Neural-network predictions for known or invented materials

crystal	symmetry	method	remark	highest zone-center phonon frequency [cm⁻¹]
Mn7Ni28PdSe35S2	#2	ML-r²SCAN	without LO-TO splitting	310
Ca3Ge3W2O12	#230	ML-r²SCAN+U	without LO-TO splitting	825
Ca4CrFeV2O12	#2	ML-r²SCAN+U	without LO-TO splitting	800
Hg3Ge4	#55	ML-r²SCAN	without LO-TO splitting	226
Ta4Mo3C8	#139	ML-r²SCAN	without LO-TO splitting	725
CeZr21B15	#59	ML-r²SCAN	without LO-TO splitting	623
NaYF4	#88	ML-r²SCAN	without LO-TO splitting	448
CdCrTiO6	#102	ML-r²SCAN+U	without LO-TO splitting	799
LiSn(NH2)3	#14	ML-r²SCAN+rVV10	without LO-TO splitting	3623
monoclinic TiBr4	-	ML-r²SCAN+rVV10	without LO-TO splitting	386
HgIn2Te4	#62	ML-r²SCAN+rVV10	without LO-TO splitting	177
Na3Ag3Lu4O9	#10	ML-HSE06	without LO-TO splitting	661
Ag2WO3S	#43	ML-r²SCAN	without LO-TO splitting	897
KBe4As3	#123	ML-r²SCAN+rVV10	without LO-TO splitting	582
Sc2TaTi4V2W7	#6	ML-r²SCAN	without LO-TO splitting	312
Ba(NO3)2·2H2O	#14	ML-r²SCAN+U+rVV10	without LO-TO splitting	3622
Ra4Y6O13	#45	ML-r²SCAN	without LO-TO splitting	675
KH2AsO3	#14	ML-r²SCAN	without LO-TO splitting	3108
BaBiO(AlO3)	C2/m	ML-r²SCAN	without LO-TO splitting	853
BaCaSiO3(TiN2)	#161	ML-PBE0	without LO-TO splitting	1007
Ca2GaNbO6	P21/c	ML-r²SCAN	without LO-TO splitting	805
Ta10Ga6N	#162	ML-r²SCAN	without LO-TO splitting	462
(O2)TeF5	#5	ML-r²SCAN+rVV10	without LO-TO splitting	1441
RbTlCoO3	P-1	ML-r²SCAN+U	without LO-TO splitting	614
CoHgS2	#39	ML-r²SCAN+rVV10	without LO-TO splitting	352
Ba3Sr3Te2S2O2	P-3m1	ML-r²SCAN+rVV10	without LO-TO splitting	385
TlAg2AlF6	#8	ML-r²SCAN	without LO-TO splitting	594
Al4Cr4Cd3GeSe16	#16	ML-r²SCAN	without LO-TO splitting	381
SrSn(BO3)2	P63mc	ML-HSE06	without LO-TO splitting	1343
SrNbVO6	#11	ML-r²SCAN	without LO-TO splitting	926
ordered Ag2Sn0.5Ge0.5HgTe2Se2	#5	ML-r²SCAN+rVV10	without LO-TO splitting	257
Sr2Cu3SbRuO8	C2/c	ML-r²SCAN	without LO-TO splitting	727